Calculated results with some random noise added

| crystal | case | theory | remark | result |
|---|---|---|---|---|
| diamond cubic Si | single Ge atom replacing Si as a nearest neighbour of the Sn-on-Si substitution | approximate HSE06 | - | binding energy with pair and constituents neutral -0.58 eV |
| bulk hexagonal BN | S_N bound to a nearest-neighbour N vacancy carrying total charge +2 | approximate r2SCAN | The guest and the vacancy have formal charges of one sign, so they may repel, and be kept together only by the definition; At the highest saddle the closed shell isn't the lowest electronic state | migration barrier (in all three dimensions) 5.26 eV |
| polar orthorhombic HfO2 | Ru interstitial carrying total charge +2 | approximate r2SCAN | - | diffusion barrier (along [0 0 1]) 3.76 eV |
| 4H-SiC | complex of As substituting for Si and the H interstitial at nearest-neighbour separation | approximate HSE06 | - | reaction energy gain for As_Si(+1) + H_i(+1) → As_Si–H_i(+2) -0.32 eV |